Rough figures, taken from calculations and perturbed at random

[approximate HSE06] o-hafnium(IV) oxide in Pca2_1, vacancy–Si complex (V_O–Si_Hf): (3-/4-) transition level below the conduction band = 0.98 eV